Estimates from a network trained on simulations for possibly hypothetical materials

ML-HSE06 + spin-orbit coupling run on orthorhombic Na2HgGeO4 in Fmm2, orthorhombic finished: effective mass (holes) = 2.96 m_0
ML-r2SCAN meta-GGA run on Ca3CrHf3N8 in R-3m finished: effective mass (holes) = 0.65 m_0
ML-r2SCAN+rVV10 run on monoclinic C7H2NBr2F in P21/m, monoclinic finished: effective mass (holes) = 3.7 m_0
ML-r2SCAN+rVV10 run on orthorhombic SrCa8Sb6 in Pmmm, orthorhombic finished: effective mass (holes) = 0.42 m_0
ML-r2SCAN+rVV10 run on trigonal Ac2TeS2 in P-3m1, trigonal finished: effective mass (holes) = 0.86 m_0
ML-r2SCAN+U run on orthorhombic GaLiO3 in Cmcm, orthorhombic finished: effective mass (holes) = 2.25 m_0
ML-r2SCAN+U run on monoclinic VO(SeO3) in P21/c, monoclinic finished: effective mass (holes) = 7.2 m_0
ML-r2SCAN+rVV10 run on rhombohedral Rb3Ag2HICl3 in R-3m, rhombohedral finished: effective mass (holes) = 3.4 m_0
ML-r2SCAN meta-GGA run on orthorhombic Na2AgP in Cmcm, orthorhombic finished: effective mass (holes) = 0.67 m_0
ML-r2SCAN+U run on monoclinic Pb2CoPuO6 in P21, monoclinic finished: effective mass (holes) = 3.04 m_0
ML-r2SCAN meta-GGA run on orthorhombic BaSrWO5 in Pnma, orthorhombic finished: effective mass (holes) = 3.9 m_0
ML-r2SCAN+U run on trigonal CuMgTi2O6 in P3m1, trigonal finished: effective mass (holes) = 7.3 m_0
ML-r2SCAN meta-GGA run on rhombohedral BeGa4As4S in R3m, rhombohedral finished: effective mass (holes) = 0.39 m_0
ML-r2SCAN+U run on monoclinic K3PuF6 in P21/c, monoclinic finished: effective mass (holes) = 48 m_0
ML-r2SCAN meta-GGA run on orthorhombic MgBeAl3BO8 in Pmn21, orthorhombic finished: effective mass (holes) = 5.4 m_0
ML-r2SCAN+U run on monoclinic Li2TiBaO4 in P2/m, monoclinic finished: effective mass (holes) = 1.91 m_0
ML-r2SCAN meta-GGA run on Li3YSb2O6 in P-3m1 finished: effective mass (holes) = 1.78 m_0
ML-r2SCAN+rVV10 run on rhombohedral Cs4CdSb2Cl12 in R-3m, rhombohedral finished: effective mass (holes) = 1.19 m_0
ML-r2SCAN meta-GGA run on La2Si2O7 in P-1 finished: effective mass (holes) = 10.1 m_0
ML-r2SCAN meta-GGA run on orthorhombic K16RbIn9F44 in Ama2, orthorhombic finished: effective mass (holes) = 30.2 m_0
ML-r2SCAN meta-GGA run on orthorhombic CaTm2O4 in Pnma, orthorhombic finished: effective mass (holes) = 2.51 m_0
ML-r2SCAN meta-GGA run on SiBrCl2 in C2/m finished: effective mass (holes) = 4.0 m_0
ML-r2SCAN+rVV10 run on tetragonal Ag2ZnGeTe4 in I-4, tetragonal finished: effective mass (holes) = 0.41 m_0
ML-r2SCAN+rVV10 run on rhombohedral MgTiO3 in R-3, rhombohedral finished: effective mass (holes) = 3.5 m_0
ML-r2SCAN+rVV10 run on CaPbMgWO6 in Pc finished: effective mass (holes) = 2.81 m_0
ML-r2SCAN meta-GGA run on monoclinic BaSr(CN2)Cl2 in Cm, monoclinic finished: effective mass (holes) = 5.9 m_0
ML-r2SCAN meta-GGA run on orthorhombic Rb4Tl2As2SO7 in Pmmn, orthorhombic finished: effective mass (holes) = 1.80 m_0
ML-r2SCAN+U run on Sr2LaV3O9 in C2/m finished: effective mass (holes) = 2.89 m_0
ML-r2SCAN+rVV10 run on monoclinic CsBC6H3F5 in P21, monoclinic finished: effective mass (holes) = 5.9 m_0
ML-r2SCAN meta-GGA run on orthorhombic Mg6Sb6S17 in P21212, orthorhombic finished: effective mass (holes) = 2.26 m_0
ML-r2SCAN meta-GGA run on monoclinic Al8Ag11Rh3Se7S15 in C2, monoclinic finished: effective mass (holes) = 2.46 m_0
ML-r2SCAN+rVV10 run on C20H17FN2Se4 in P1 finished: effective mass (holes) = 6.9 m_0